ML-r²SCAN+rVV10 predicts that amorphous Al31.5Si9.4O44.9N14.2 (remark: a learned potential made the glass) has an energy of formation of -2.66 eV/atom.

ML-r²SCAN+rVV10 predicts that amorphous Sb20Ge18S62 (remark: a learned potential made the glass) has an energy of formation of -0.24 eV/atom.

ML-r²SCAN+rVV10 predicts that amorphous Ge16Sb15Ga15Se54 (remark: a learned potential made the glass) has an energy of formation of -0.30 eV/atom.

ML-r²SCAN+rVV10 gives amorphous B-doped SnO2 (19 cation % B) (remark: a learned potential made the glass) an energy of formation of -1.82 eV/atom.

ML-r²SCAN+rVV10 predicts that amorphous (Hf0.66Ti0.34)O2 (remark: a learned potential made the glass) has an energy of formation of -3.60 eV/atom.

ML-r²SCAN+rVV10 predicts that amorphous Ge47Nb29Se24 (remark: a learned potential made the glass) has an energy of formation of -0.21 eV/atom.

ML-r²SCAN+rVV10 predicts that amorphous germanium-phosphorus-tellurium-selenium (9 at.% Ge, 18 at.% P, 50 at.% Te and 23 at.% Se) (remark: a learned potential made the glass) has an energy of formation of 0.06 eV/atom.

ML-r²SCAN+rVV10 predicts that amorphous germanium-selenium-sulfur (14 at.% Ge, 53 at.% Se and 33 at.% S) (remark: a learned potential made the glass) has an energy of formation of -0.03 eV/atom.

ML-r²SCAN+rVV10 gives amorphous Zr/Y-doped ZnO (13 cation % Zr and 7 cation % Y) (remark: a learned potential made the glass) an energy of formation of -2.09 eV/atom.

ML-r²SCAN+rVV10 predicts that amorphous Ba37.5Si11.8O29.9N20.8 (remark: a learned potential made the glass) has an energy of formation of -2.15 eV/atom.

ML-r²SCAN gives amorphous iron-cobalt-silicon-boron (86 at.% Fe, 5 at.% Co, 5 at.% Si and 4 at.% B) (remark: a learned potential made the glass) an energy of formation of 0.06 eV/atom.

ML-r²SCAN+rVV10 predicts that amorphous strontium-carbon-hydrogen (54 at.% Sr, 9 at.% C and 37 at.% H, 1.746 g/cc) (remark: a learned potential made the glass) has an energy of formation of -0.46 eV/atom.

ML-r²SCAN+rVV10 gives amorphous zirconium-hydrogen (77 at.% Zr and 23 at.% H, 1.885 g/cc) (remark: a learned potential made the glass) an energy of formation of -0.15 eV/atom.

ML-r²SCAN+rVV10 gives amorphous antimony-tellurium-selenium (14 at.% Sb, 14 at.% Te and 72 at.% Se) (remark: a learned potential made the glass) an energy of formation of 0.01 eV/atom.

ML-r²SCAN+rVV10 gives amorphous Hf-Te-Zr-Al-O (cation ratio Hf:Te:Zr:Al = 55:33:7:5) (remark: a learned potential made the glass) an energy of formation of -2.81 eV/atom.

ML-r²SCAN+rVV10 gives amorphous In37Zn35Al20Ga8 oxide (remark: a learned potential made the glass) an energy of formation of -2.03 eV/atom.